These calculated values have been blurred a little, so none is exact

quartz (SiO2) in P3221, As on Si's site next to Mg on Si's site by approximate HSE06 (remark: the host may rearrange around Mg_Si(0)) → neutral-state association energy 4.03 eV
A-type La2O3, Y on the La site beside F replacing an O atom by approximate HSE06 → pair binding energy at total charge -1 -0.04 eV
corundum (Al2O3), carbon replacing an oxygen atom by approximate HSE06 (remark: C_O(+4) may not be converged) → +4/+3 thermodynamic level (from VBM) 1.58 eV
monoclinic HfO2, Si at a site normally held by Hf as a nearest neighbour of a single F atom replacing O by approximate HSE06 (remark: some electrons of Si_Hf(-2) may be the host's own) → binding energy (positive if they attract) (F_O(+1) + Si_Hf(-2) → F_O–Si_Hf(-1)) 0.87 eV
bixbyite In2O3 in Ia-3, first-neighbour pair formed by Ti substituting for In and Ge occupying one In site by approximate HSE06 → equilibrium binding energy at the host's own trapped hole's level -0.32 eV
SiGe, ordered as zinc blende (the real alloy is random), first-neighbour pair formed by C substituting for Si and a single P atom replacing Ge by approximate HSE06 (remark: C_Si–P_Ge(-1) can rearrange into a lower defect; C_Si(0) can rearrange into a lower defect) → fixed-charge binding energy for C_Si(0) + P_Ge(+1) + 2 e⁻ → C_Si–P_Ge(-1) 0.19 eV
SiC in P63mc, +1 state of N on the Si site paired with a Si vacancy, 4H by approximate HSE06 (remark: In r2SCAN a form with the empty site further from the guest, or the host further rearranged, lies up to 0.9 eV below the lowest compact form; In r2SCAN the search met a form with two or more host atoms on other elements' sites, 7.3 eV under the path's top; The program warned of excitonic_instability at the lowest form or on the highest hop, so an electronic state may not be the lowest; At the highest saddle the closed shell isn't the lowest electronic state) → diffusion barrier (within the (0 0 1) plane) 7.59 eV
β-Si3N4 in P63/m, Al on the Si sublattice and Ge on the Si sublattice on neighbouring sites by approximate HSE06 → binding energy in the neutral charge state 0.23 eV